Estimated by a model fitted to DFT

Formula  System  Method  Energy barrier for diffusion (excluding formation) [eV]
3C-SiC  La_C–V_C complex with charge +3  estimated r2SCAN  5.87